Surrogate-model predictions

ML-estimated r2SCAN+rVV10 run on WSi₂(001) (I4/mmm) with a SrNbO₃(010) (Pnma) overlayer finished: W_sep = 2.07 J/m²
ML-estimated r2SCAN+rVV10 run on MgF₂(100) (P4₂/mnm) with a Ti₅Si₄(001) (P4₁2₁2) overlayer (remark: this method failed a lab check: work of separation) finished: W_sep = 0.84 J/m²
ML-estimated r2SCAN+rVV10 run on NdCd(110) (Pm-3m) with a Hf₃AlN(001) (Cmcm) overlayer finished: W_sep = 2.53 J/m²
ML-estimated r2SCAN+rVV10 run on WSi-terminated W5Si3-structured W₅Si₃(110)/Mo(110) interface (remark: this method has passed no lab check, and failed one on pairs that react) finished: W_sep = 4.93 J/m²